ML estimates for real and hypothetical materials:

We ran ML-r2SCAN on the (10-1) surface of Zn2HfTiN4 [Pc] and found that its surface energy σ is 1.6 J/m^2.

When TlErS₂(0001) (R3̄m)/Bi₁₂GeO₂₀(110) (I23) is calculated with ML-r²SCAN+rVV10 with HSE06 band edges (remark: 4f levels left out), the VBM of the film relative to the substrate is 2.2 eV.

We ran ML-r2SCAN on dilute-limit Cu incorporation in bcc Ta and found that its heat of solution with respect to the pure elemental solute is 0.7 eV.

We ran ML-r2SCAN on KCoRhSe3 [P21/m] and found that its formation energy is -0.7 eV/atom.

When a GaAs₀.₇₅Sb₀.₂₅/ZnSe heterostructure on a (110) MgSe substrate is calculated with ML-HSE06 with spin–orbit coupling (remark: this method failed a lab check), the VBM of the first layer relative to the second layer is 1.2 eV.

When S on F's site in SrYF5 [C2/c] is calculated with ML-r²SCAN with HSE06 band edges (remark: further charges may be stable), the charge-state transition level (1+/0) referenced to the VBM is 3.8 eV.

When monoclinic K₂SnPbSe₄F₂ [#9] is calculated with ML-r²SCAN+rVV10, the hole effective mass is 1.3 m_e.

We ran ML-r2SCAN on orthorhombic Cr₄Si₃ [#23] and found that its incompressibility is 126 GPa.

We ran ML-r²SCAN+rVV10 on amorphous Ta64Zr29Si7 oxide (remark: a learned potential made the glass) and found that its ΔEf is -3.2 eV/atom.

When single-layer α-In₂Se₃ (tetrahedral In down) contacted by TaN(110) is calculated with ML-r²SCAN+rVV10 with HSE06 band edges (remark: this method failed a lab check), the Schottky barrier to the conduction band is 0.5 eV.

We ran ML-r²SCAN+rVV10 with HSE06 band edges on single-layer MoS₂ contacted by TiS₂ (remark: this method failed a lab check) and found that its Schottky barrier to the conduction band is 1.6 eV.

When a-Sn₃₆As₁₈Sb₂₃Se₂₃ (at.%) is calculated with ML-r²SCAN+rVV10 (remark: a learned potential made the glass), the density ρ is 5.8 g cm⁻³.

When trigonal Ca₈ZnHg₃As₄Te₆ [#164] is calculated with ML-r²SCAN+rVV10, the shear modulus is 28 GPa.

We ran ML-PBEsol on tetragonal UAlFe₂ [#123] and found that its shear modulus is 75 GPa.

We ran ML-r2SCAN on monoclinic LiMg₄Ru₂H₁₃ [#12] and found that its incompressibility is 61 GPa.

When monoclinic Na₂Si₂O₅ [#12] is calculated with ML-HSE06, the predicted VBM–CBM gap is 6.1 eV.